These calculated values have been blurred a little, so none is exact.

We report the approximate r2SCAN+rVV10 with HSE06 band edges valence offset (film less substrate) for rhombohedral RbDyS2(10-14) deposited on HfO2(110) [Pca21] (remark: 4f levels left out) as about 2.02 eV.
This section concerns cubic AlAs(110) deposited on cubic Y2Ti2O7(110), whose valence offset (film less substrate) in approximate r2SCAN+rVV10 with HSE06 band edges is about 2.02 eV.
The approximate r2SCAN+rVV10 with HSE06 band edges functional places the valence offset (film less substrate) for cubic InP(110) deposited on cubic Dy2O3(110) (remark: 4f levels left out) at about 2.34 eV.
For the valence offset (film less substrate) of tetragonal CdSnP2(100) deposited on tetragonal BaCu2O2(001), approximate r2SCAN+rVV10 with HSE06 band edges yields about -0.25 eV.
Turning to cubic CdTe(110) deposited on monoclinic Y2S3(10-1), the approximate r2SCAN+rVV10 with HSE06 band edges valence offset (film less substrate) amounts to 0.47 eV.
The approximate r2SCAN+rVV10 with HSE06 band edges value of the valence offset (film less substrate) for orthorhombic Zn2SnO4(001) [spinel (100)] deposited on cubic ZnRh2O4(100) is -1.0 eV.
Approximate r2SCAN+rVV10 with HSE06 band edges puts the valence offset (film less substrate) for rhombohedral MgAl2Se4(0001) deposited on trigonal Pd3P2S8(0001) at 1.66 eV.
In approximate r2SCAN+rVV10 with HSE06 band edges, the valence offset (film less substrate) associated with orthorhombic Ba2ZnBi2(110) deposited on orthorhombic MgB7(011) is 0.6 eV.
The valence offset (film less substrate) obtained with approximate r2SCAN+rVV10 with HSE06 band edges for GaSe(0001) [P63/mmc] deposited on rhombohedral Al2O3(0001) is 1.79 eV.
Next is trigonal La2O3(0001) deposited on cubic GaAs(111)B, where approximate r2SCAN+rVV10 with HSE06 band edges puts the valence offset (film less substrate) at -2.3 eV.
